Output of a DFT surrogate for materials that may not exist

LaMg2Ga15Co6 (space group I4/mmm) | ML-DFT (r2SCAN) | modulus of rigidity (G) 57 GPa
Ti2CrAl (space group P4/mmm) | ML-DFT (r2SCAN) | modulus of rigidity (G) 72 GPa
In20Ir3Pd2Rh10 (space group R-3m) | ML-r²SCAN+rVV10 | modulus of rigidity (G) 47.7 GPa
MnHoO₄ (space group I4₁/amd) | ML-r²SCAN+rVV10 | modulus of rigidity (G) 53 GPa
TiGaN₂ (space group Amm2) | ML-DFT (r2SCAN) | modulus of rigidity (G) 104 GPa
Be₂Ca₄Si₃P₈ (space group Pmc2₁) | ML-DFT (r2SCAN) | modulus of rigidity (G) 41.9 GPa
Co₂Ca₂Ge₂N (space group C2/m) | ML-DFT (r2SCAN) | modulus of rigidity (G) 49 GPa
CrTl₂KF₆ (space group Fm3̄m) | ML-r²SCAN+U | modulus of rigidity (G) 16.5 GPa